Estimates, from a fitted model

Columns: ML-estimated band gap energy [electronvolts]; ML-estimated bulk modulus [GPa]; ML-estimated Young's modulus [GPa]; ML-estimated hardness [GPa]
Zn0.5Ca1.5Bi2O5 3.1 63 78 3.7
CuGa0.45In0.55Se2 1.3 60 67 2.7
MgGeP2 2.1 71 87 8
CsCaCO3Cl 6.5 42.3 49.2 1.9
Ag2HgSnTe4 0.33 39.8 36.9 1.0
CaPtSiO5 2.7 124 153 7.8
Ag2CdS4Sn 1.8 51 41.3 1.6
Sr2Li2HfS5 2.8 51 79 3.0
Ag2Ga2Bi2Se3Cl8 2.1 25.4 26.3 1.0
HoZnSbO 1.1 79 72 4.5
Hf0.93S1.8O0.2 2.0 54 76 4.0
STm0.06O1.94 (P42/mbc) 3.7 12.0 18.4 1.9
Ca0.1Cu0.9I2 1.7 18.2 20.8 1.0
Na2In4Bi4S13 1.5 44.8 54 1.4
Rb2LiBiCl6 3.3 20.0 25.7 0.69
Bi(NiO)3 1.2 113 107 5.4
CuIn0.02Ga0.98S2 2.4 90 95 4.3
In3Ag3Pt2S8 1.5 62 52 1.7
LaB5O8(OH)2 6.9 72 96 7.9
Ba0.9Sr0.1S 3.7 47.4 66 2.1
Zn2GeSe4 2.1 44.7 63 2.9
Sn0.94Co0.06O2 3.6 212 253 12
Y2NBr3 3.0 29.7 44.8 2.6
Ge1.8Si0.2Bi2Te5 0.33 37.7 48.8 0.73
BaAg2GeSe3S 1.7 38.8 40.1 1.6
InAl(AgTe2)2 1.5 39.4 42.6 1.7
LiLuSiSe4 2.6 42.0 50 2.9
Ga0.9Sb1.1Se0.15 0.60 55 73 3.9
K2LiGaO3 4.6 55 66 2.9
Ca0.1Mg0.9S 4.9 73 116 2.8
CdLa2S3.35Se0.65 2.5 64 67 2.7
ZnBiPO (R-3m) 0.73 61 67 3.1